Machine-learning estimates, not calculations

| Compound | Functional | Remark | Ideal work of separation [J/m2] |
|---|---|---|---|
| P63/mmc Nb2GaC(0001) on Fm-3m Pb(111) | estimated r2SCAN+rVV10 | - | 2.65 |
| TiPtGe(100) with a Cu$_{2}$CdSnTe$_{4}$(001) overlayer | estimated r2SCAN+rVV10 | - | 1.94 |
| monoclinic HfZrO$_{4}$(102) [ferroelectric hafnia (210)] with a Pd$_{4}$S(100) overlayer | estimated r2SCAN+rVV10 | this method failed a lab check: work of separation | 1.57 |
| Mo$_{2}$C(101) with a Pd$_{3}$Te$_{2}$(010) overlayer | estimated r2SCAN+rVV10 | - | 3.15 |
| RbH(100) with an ErSb(100) overlayer | estimated r2SCAN+rVV10 | this method failed a lab check: work of separation | 0.65 |
| Pd$_{16}$S$_{7}$(110) with a Ti$_{2}$O(0001) overlayer | estimated r2SCAN+rVV10 | - | 4.76 |
| InS(101) with a NdMg$_{2}$(111) overlayer | estimated r2SCAN+rVV10 | this method failed a lab check: work of separation | 2.23 |
| Pm-3m BaNbO3(100) on Pm-3m ScPd3(100) | estimated r2SCAN+rVV10 | - | 2.5 |